Surrogate-model predictions

* zinc-blende GaAs in F-43m, Y on Ga's site next to interstitial Li: surrogate HSE06 binding energy E_b (positive if bound) for (Y_Ga-Li_i)^• formed from Y_Ga^× + Li_i^• 0.1 eV
* monoclinic HfO2 in P21/c, Cd on Hf's site next to La on Hf's site: ML-predicted HSE06 (remark: shallow levels aren't counted) (1−/3−) transition level above the valence band 1.7 eV
* alpha-Al2O3 in No. 167, sodium-beryllium pair (Na_i–Be_Al): ML-HSE06 (remark: shallow levels aren't counted) (0/2−) transition level above the valence band 8.09 eV
* β-Si3N4, magnesium-lithium pair (Mg_Si–Li_Si): surrogate HSE06 (remark: shallow levels aren't counted) (2−/3−) triple acceptor level below the conduction band 3.43 eV